Estimated by a model fitted to DFT

the orthorhombic CaTi2O4 (001)/δ-ZnCl2 (010) interface was studied in estimated r2SCAN+rVV10 (remark: this method failed a lab check: work of separation), where its work of separation equals 1.39 J/m².
Within estimated r2SCAN+rVV10, the L12 HfIr3 (111)/cubic Rb2Se (111) interface (remark: this method failed a lab check: work of separation) is found to have a work of separation of 1.01 J/m².
the fcc Cu (100)/AuCu3-type TmIn3 (100) interface was studied in estimated r2SCAN+rVV10, where its work of separation equals 2.52 J/m².